C12H16N6O2 (C2/c), (201) surface, from the bulk band edges
functional: ML-hybrid DFT (HSE06)
ionization energy: 6.28 eV